Machine-learning estimates, not calculations

hexagonal La(0001)/Cs₂O(0001) by estimated r2SCAN+rVV10 (remark: this method failed a lab check: work of separation) -> work of interfacial separation 0.32 J/m²
Ni₃Se₂(011̄2)/Cu(111) by estimated r2SCAN+rVV10 -> work of interfacial separation 1.35 J/m²
CuAu(101) on Zr-ended SrZrO3(010) (orthorhombic perovskite structure) by estimated r2SCAN+rVV10 (remark: this method failed a lab check: a work of adhesion's change between two substrates) -> work of separation (WoS) 1.08 J/m²
cubic La(100)/Ca₂Sn(001) by estimated r2SCAN+rVV10 (remark: this method failed a lab check: work of separation) -> work of interfacial separation 1.25 J/m²
InTe(110)/KPrS₂(101̄4) by estimated r2SCAN+rVV10 (remark: this method failed a lab check: work of separation) -> work of interfacial separation 0.48 J/m²
Na(110) on an IrO₂(101) substrate by estimated r2SCAN+rVV10 (remark: this method has passed no lab check, and failed one on pairs that react) -> work of separation (WoS) 2.24 J/m²
GdScO₃(100)/Cu₃TaS₄(110) by estimated r2SCAN+rVV10 -> work of interfacial separation 1.03 J/m²
Cu(111)/TaRu(110) by estimated r2SCAN+rVV10 -> work of interfacial separation 4.09 J/m²
Hf₅Si₃(0001)/AgScSe₂(0001) by estimated r2SCAN+rVV10 (remark: this method failed a lab check: work of separation) -> work of interfacial separation 2.6 J/m²
ScAlN₂(110) [wurtzite (10-10)]/Ca₃SiO(100) by estimated r2SCAN+rVV10 -> work of interfacial separation 1.68 J/m²
Pm-3m PbTiO3(110) on R-3m KPrO2(10-14) by estimated r2SCAN+rVV10 -> work of interfacial separation 0.91 J/m²
Mo(110) on IrO2(100) (rutile structure) by estimated r2SCAN+rVV10 (remark: this method has passed no lab check, and failed one on pairs that react) -> work of separation (WoS) 4.62 J/m²
Sc₂Te₃(001)/InGaAs₂(112) [zincblende (110)] by estimated r2SCAN+rVV10 -> work of interfacial separation 0.95 J/m²
F-43m CdS(100) on I-42d CdSnAs2(100) by estimated r2SCAN+rVV10 -> work of interfacial separation 0.95 J/m²
NdCd(110)/Ir₃Si₄(100) by estimated r2SCAN+rVV10 -> work of interfacial separation 2.71 J/m²
Ibam V6Si5(010) on P-6m2 WC(10-10) by estimated r2SCAN+rVV10 -> work of interfacial separation 4.38 J/m²